{"compound": "Hf3As2PO12F3", "space_group": "C2/m", "method": "ML-DFT-HSE06", "predicted bandgap [eV]": 6.59}
{"compound": "Sc-Ni-Al compound Sc₄NiAl₃", "space_group": "Pmm2", "method": "ML-DFT-HSE06", "predicted bandgap [eV]": 0.00}
{"compound": "nickel niobium oxide Ni₄Nb₂O₉", "space_group": "P6₃/m", "method": "ML-DD-r2SCANH with spin-orbit coupling", "predicted bandgap [eV]": 4.28}
{"compound": "Ac₂H₄Se", "space_group": "R-3m", "method": "ML-DFT-HSE06", "predicted bandgap [eV]": 3.47}
{"compound": "Mg5Ag5Sb", "space_group": "P3m1", "method": "ML-DFT-HSE06", "predicted bandgap [eV]": 0.00}
{"compound": "Bi7BO12", "space_group": "Pmmm", "method": "ML-DFT-HSE06", "predicted bandgap [eV]": 2.52}
{"compound": "cesium iron neptunium selenide CsFeNpSe₃", "space_group": "P2₁/m", "method": "ML-DFT-HSE06", "predicted bandgap [eV]": 0.85}
{"compound": "ZnTi₄C₂S", "space_group": "P-6m2", "method": "ML-DFT-HSE06", "predicted bandgap [eV]": 0.00}
{"compound": "Er3Ta3Cu3Sb8Rh3", "space_group": "I222", "method": "ML-HSEsol", "remark": "4f levels left out", "predicted bandgap [eV]": 0.68}
{"compound": "thallium lithium plutonium iodide Tl₂LiPuI₆", "space_group": "R3", "method": "ML-DFT-HSE06", "predicted bandgap [eV]": 2.93}
{"compound": "Pb4HfSe10", "space_group": "P-1", "method": "ML-DFT-HSE06", "predicted bandgap [eV]": 0.82}
{"compound": "iridium indium telluride Ir₆InTe₂", "space_group": "I4mm", "method": "ML-DFT-HSE06", "predicted bandgap [eV]": 0.00}
{"compound": "MgB2C2", "space_group": "Pbcn", "method": "ML-GW (G0W0@r2SCAN)", "predicted bandgap [eV]": 2.00}
{"compound": "KMgSbO₄", "space_group": "Pna2₁", "method": "ML-DFT-HSE06", "predicted bandgap [eV]": 4.46}
{"compound": "titanium zinc nitride Ti₂ZnN", "space_group": "P6₃/mmc", "method": "ML-DFT-HSE06", "predicted bandgap [eV]": 0.00}
{"compound": "C₁₅H₈BrNS₂", "space_group": "P-1", "method": "ML-DFT-HSE06", "predicted bandgap [eV]": 2.53}
{"compound": "lanthanum copper oxide LaCuO₂", "space_group": "P6₃/mmc", "method": "ML-DFT-HSE06", "predicted bandgap [eV]": 3.89}
{"compound": "Sc4GeTe2", "space_group": "I-42d", "method": "ML-DFT-HSE06", "predicted bandgap [eV]": 0.00}
{"compound": "ordered SrHf₀.₅Zr₀.₅Sb₂", "space_group": "P2/m", "method": "ML-DFT-HSE06", "predicted bandgap [eV]": 0.00}
{"compound": "Tl₂CeSb₂Se₆", "space_group": "C2/m", "method": "ML-DFT-HSE06", "predicted bandgap [eV]": 0.98}
{"compound": "CaTi4Ag3O11", "space_group": "P4/mcc", "method": "ML-DFT-HSE06", "predicted bandgap [eV]": 0.00}
{"compound": "Tb24Ga7BO48", "space_group": "Cm", "method": "ML-DFT-HSE06", "remark": "4f levels left out", "predicted bandgap [eV]": 5.24}
{"compound": "thallium iridium palladium oxide Tl₃Ir₂Pd₃O₁₁", "space_group": "I2₁2₁2₁", "method": "ML-DFT-HSE06", "predicted bandgap [eV]": 0.00}
{"compound": "LiCuBO3", "space_group": "P-1", "method": "ML-DFT-HSE06", "predicted bandgap [eV]": 4.05}